Q: What does ML-HSE06+SOC give for the In0.875Ga0.125As/InSb heterojunction on GaAs(001) (remark: this method failed a lab check)?
A: The electron barrier from the first layer into the second is 0.3 eV.

Task: estimate the ML model of a dielectric-dependent hybrid+SOC result for the Ca0.5Pb0.5Zr0.5Ge0.5O3/NaSbO3 heterojunction on LSAT(001) (remark: this method failed a lab check).
Answer: electron barrier from the first layer into the second -2.7 eV

Task: estimate the ML-r2SCAN+rVV10 result for Fm-3m LaSb(100) on P42/mnm MnF2(100) (remark: this method failed a lab check).
Answer: work of separation 0.8 J/m²

Q: What does ML-r2SCAN+rVV10 give for C12H11ClO (space group #9)?
A: The formation energy is -0.1 eV per atom.

Q: What does ML-DFT-PBEsol give for Ca2RuNbO6 (space group P21/m)?
A: The estimated band gap is 0.0 eV.

Q: What does ML-r2SCAN+U and HSE06 give for Sr3Fe2Po2Se4S18 (space group R-3c)?
A: The electronic permittivity is 7.1.

Q: What does an ML model of a dielectric-dependent hybrid+SOC give for the PbHfO3/BaSnO3 heterojunction on PrScO3(001) (remark: this method failed a lab check)?
A: The electron barrier from the first layer into the second is -1.3 eV.

Q: What does ML-r2SCAN+rVV10 give for the NbAs2 (10-1)/CaO (100) interface (remark: this method failed a lab check)?
A: The work of separation is 0.5 J/m².

Task: estimate the ML-BEEF-vdW, on RPBE's structures result for AlCNSn(001) (space group #19).
Answer: adsorption energy of CO by BEEF-vdW -1.1 eV

Q: What does ML-r2SCAN+rVV10 with HSE06 band edges give for NbB (010)/BaMg2P2 (0001) (remark: this method failed a lab check)?
A: The electron barrier is 0.1 eV.

Task: estimate the ML-DFT-r2SCAN result for S7SnZn4(21-31) (space group #146).
Answer: surface energy 0.4 J/m²

Q: What does ML-DFT-HSE06 give for As4BeCdGe2 (space group #82)?
A: The estimated band gap is 1.1 eV.

Task: estimate the ML-r2SCAN+rVV10 result for CrMo2S4Te2 (space group #7).
Answer: formation energy -0.7 eV per atom

Q: What does ML-r2SCAN+rVV10 with HSE06 band edges give for a Fe_Mg center in Mg2Te3Zn (space group #9) (remark: further charges may be stable)?
A: The transition level above valence band (0/-1) is 2.3 eV.

Q: What does ML-DFT-r2SCAN give for Ga2Pd2Ta2Zr (space group #1)?
A: The formation energy is -0.5 eV per atom.

Q: What does ML-DFT-r2SCAN give for Al5CaLa3Pd3Si (space group #115)?
A: The plasma frequency is 3.1 eV.

Q: What does ML-DFT-PBEsol give for a neutral V_Ge center in Ge7Li5Na6 (space group #160) (in the germanium-rich limit)?
A: The formation energy is 1.1 eV.

Q: What does ML-DFT-r2SCAN give for FeIr2Pd (space group #166)?
A: The plasma frequency is 5.6 eV.

Task: estimate the ML-DFT-HSE06 result for Fe3MgO12Sr8 (space group #62).
Answer: estimated band gap 3.0 eV

Q: What does ML-DFT-HSE06 give for C14H42CdN4O16 (space group C2)?
A: The estimated band gap is 6.3 eV.

Task: estimate the ML-DFT-r2SCAN result for Ag6Al4CuO10 (space group #1).
Answer: estimated band gap 0.5 eV

Q: What does an ML model of the study of a defect (r2SCAN, against HSE06's band edges) give for a Cr_Th center in Se5Th2 (space group #60) (remark: further charges may be stable)?
A: The defect's formation energy in mid-gap, under the growth that favours it is 1.5 eV.

Task: estimate the ML-r2SCAN+rVV10 result for the BaAu2O4 (100)/MgO (100) interface (remark: this method failed a lab check).
Answer: work of separation 1.0 J/m²

Task: estimate the ML-DFT-r2SCAN result for CoCu2Pt9 (space group #123).
Answer: bulk modulus 248 GPa

Task: estimate the ML-r2SCAN and r2SCAN+rVV10 result for Ag3PaSe4 (space group #215).
Answer: static dielectric constant 8

Q: What does ML-DFT-r2SCAN give for Ag3GaS3 (space group #14)?
A: The electronic permittivity is 7.2.

Q: What does ML-DFT-r2SCAN give for FeO6PYb2 (space group #87)?
A: The estimated band gap is 0.0 eV.

Q: What does ML-DFT-r2SCAN give for AlMgPd3 (space group #12)?
A: The formation energy is -0.7 eV per atom.

Q: What does ML-r2SCAN+rVV10 give for a-Ta24.3Sn5O70.7 (remark: a learned potential made the glass)?
A: The density is 7.4 g/cm³.

Q: What does ML-DFT-r2SCAN give for Ca9La2Pd5(20-1) (space group #12)?
A: The work function is 2.8 eV.

Q: What does ML-r2SCAN with HSE06's shift give for amorphous Si72B28 oxide (remark: a learned potential made the glass; this method failed a lab check)?
A: The estimated Tauc gap is 8.2 eV.

Q: What does ML-r2SCAN+rVV10 give for Cmc21 BaMgF4(010) on P42/mnm TiO2(100) (remark: this method failed a lab check)?
A: The work of separation is 0.5 J/m².